However they are worded, all statements below give machine-learned estimates of the named method's results, not calculations or measurements. Some random noise has been added.

Next is a defect pair of an interstitial ruthenium atom and an interstitial vanadium atom in GaP, where ML-predicted HSE06 puts the E_bind for neutral pair from neutral constituents (> 0 is attractive) at 1.6 eV.
ML-predicted HSE06 binding energy of the complex (> 0 is attractive) for neutral pair from neutral constituents for the Sb_Ti-v_Ti associate in tetragonal strontium titanium oxide (I4/mcm): 3.5 eV.
With ML-predicted HSE06, the E$_{b}$ (neutral pair from neutral constituents, > 0 is attractive) for a C interstitial defect complexed with Te-site P in zinc-blende CdTe (No. 216) is 2.46 eV.
For reference, the ML-predicted r²SCAN film-substrate work of separation (including relaxation, with the impurity remaining on the surface where it is more stable) for an interface holding H at 0.93 monolayer coverage between Ba (110) and Y-ended YB2 (11-21) (remark: not checked against measurements) is about 1.2 J/m^2.
Turning to a selenium–tellurium defect pair (Se_Si–Te_Si) in Si (silicon), the ML-predicted HSE06 pairing energy (neutral defects, positive = bound) amounts to about 1.6 eV.
What does ML-predicted HSE06 give for the incremental binding energy (separate cluster and interstitial minus the combined complex, all neutral) of the defect in diamond cubic Si (Fd-3m) made by adding a single Li interstitial to a vacancy whose nearest neighbours include one Sb? about 2.0 eV.
Question: For a single Mn interstitial at the interface that Si (111) forms with Y5Ge3 (Mn5Si3 type) (remark: an idealized interface), what is the interfacial segregation energy (energy at the preferred interface site, taking the semiconductor interior as zero) in ML-predicted r²SCAN? Answer: -1.82 eV.
ML-predicted r²SCAN puts the bulk-to-interface segregation energy for Te substituting for Si at the boundary between Si (111) and a film of Pb (remark: an idealized interface) at -2.28 eV.
As for substitutional vanadium on the Zn site complexed with the Al interstitial in ZnO, the Eb for neutral pair from neutral constituents (positive if bound) with ML-predicted HSE06 comes out at about -0.2 eV.
For alpha-FeSi2 on Si (001) with Te at a site normally held by Si at the interface (remark: an idealized interface), the segregation energy (negative when the best interface site is more stable than a site inside the semiconductor) expected from ML-predicted r²SCAN is -2.3 eV.
What does ML-predicted HSE06 give for the binding energy of the added interstitial of one Cr atom in an interstitial position attached to the dopant-decorated vacancy Zn3V in diamond-cubic Ge (Fd-3m) (remark: all defects neutral)? about 2.2 eV.
The relaxed separation work (lower of the values for leaving the impurity on the film or on the substrate) obtained with ML-predicted r²SCAN for a film of In (101) on TiSi-ended Ti5Si3 (0001) with 9.1 N atoms per square nanometre at the interface (remark: not checked against measurements) is about 0.8 J/m^2.
What does ML-predicted r2SCAN+rVV10 give for the relaxed interfacial work of separation of the Ir (111)/RuO2 (110) interface after the addition of Ti at an areal density of 8.9 nm^-2 (remark: this method has passed no lab check, and failed one on pairs that react)? 3.8 J/m^2.
Within the ML-predicted r²SCAN approximation, the relaxed work of adhesion for Nb (110) on HfSi (210) with 3.8 F atoms per square nanometre trapped beneath the film (remark: not checked against measurements) takes the value about 2.0 J/m^2.
In ML-predicted HSE06, the binding energy of the complex (positive if bound) for neutral defects associated with interstitial Hf next to interstitial Nb in InGaZnO4 (P2/m, an ordered alloy) is -0.69 eV.
